Surrogate-model predictions

At the surrogate r2SCAN level, the -1 state of I on Si moving with a neighbouring V_Si in SiC (4H) shows an activation energy for migration of 4.91 eV. At the estimated HSE06 level, Li on the Hf site paired with a Sn_Hf substitution in monoclinic HfO2 shows an association energy for Li_Hf(-3) + Sn_Hf(-2) → Li_Hf–Sn_Hf(-5) of -0.83 eV. At the surrogate HSE06 level, Pd in interstitial configuration, q = +2 in ZrO2 (P42/nmc) (tetragonal) shows a migration barrier of 2.19 eV.